Estimates for ideal, clean interfaces

compound, method, remark, work of separation [J/m²]
film of hcp osmium(0001) on rock-salt lithium fluoride (100), estimated r²SCAN+rVV10, this method failed a lab check: work of separation, 0.42
Pd(001) on TaC(110) (rock salt structure), estimated r²SCAN+rVV10, "this method has passed no lab check, and failed one on pairs that react", 4.37
film of orthorhombic iron diphosphide (101) on cubic barium oxide (100), estimated r²SCAN+rVV10, -, 1.09
film of tetragonal Ti₅Te₄(100) on orthorhombic hafnium monosilicide (001), estimated r²SCAN+rVV10, -, 1.28
film of orthorhombic calcium chloride (010) on cubic cadmium selenide (110), estimated r²SCAN+rVV10, -, 0.76
film of fcc copper(111) on tetragonal MnIr(112), estimated r²SCAN+rVV10, -, 3.36
film of chalcopyrite copper indium telluride (110) on rhombohedral RbTbS₂(10-14), estimated r²SCAN+rVV10, -, 0.45
film of antiperovskite K₃OI(110) on cubic lead sulfide (111), estimated r²SCAN+rVV10, -, 0.94
film of cubic YbHg(110) on monoclinic arsenic triselenide (010), estimated r²SCAN+rVV10, this method failed a lab check: work of separation, 1.79
C2/m NbAs2(001) on Fm-3m HfC(100), estimated r²SCAN+rVV10, -, 2.42
Cmcm YGe3(010) on F-43m VFeSb(100), estimated r²SCAN+rVV10, this method failed a lab check: work of separation, 3.11
film of orthorhombic dicobalt silicide (100) on α-Ti₂Se(100), estimated r²SCAN+rVV10, -, 4.43
film of cubic TmAu(100) on bcc lithium(111), estimated r²SCAN+rVV10, -, 2.02
film of hexagonal tantalum diboride (0001) on monoclinic Bi₂In₄S₉(001), estimated r²SCAN+rVV10, this method failed a lab check: work of separation, 2.92
I-42m Cu2CdGeTe4(110) on Fm-3m BaS(100), estimated r²SCAN+rVV10, -, 0.52
film of tetragonal titanium trialuminide (112) on hexagonal PtSn(10-10), estimated r²SCAN+rVV10, -, 2.02
film of cubic TbHg(111) on α-Ti₂Se(010), estimated r²SCAN+rVV10, -, 2.73
P4/nmm CaHCl(001) on P212121 As2O5(100), estimated r²SCAN+rVV10, -, 0.87
P3121 IrGe4(0001) on Fd-3m ZrW2(111), estimated r²SCAN+rVV10, -, 4.1
nickel(111) coating on dimolybdenum carbide (101) (ζ-Fe2N structure), estimated r²SCAN+rVV10, "this method has passed no lab check, and failed one on pairs that react", 4.12
R32 Ni3S2(10-11) on Pm-3m TiRe(110), estimated r²SCAN+rVV10, -, 3.46
I-42d MgSiAs2(110) on I41/amd Mg2NF(101), estimated r²SCAN+rVV10, -, 1.26
film of zircon-type zirconium silicate (100) on xenotime terbium phosphate (100), estimated r²SCAN+rVV10, -, 2.1
film of hexagonal nickel arsenide (10-10) on cubic niobium-tin(100), estimated r²SCAN+rVV10, -, 3.23